Machine-learning estimates, not calculations

* bcc Cs(100) on perovskite Ti3AlC(100): ML-predicted r²SCAN+rVV10 interface separation energy 0.63 J/m2
* Fe(110) on V-ended V3Si(111) (A15 structure): ML-predicted r²SCAN+rVV10 (remark: this method has passed no lab check, and failed one on pairs that react) work of interfacial separation per unit area 4.95 J/m2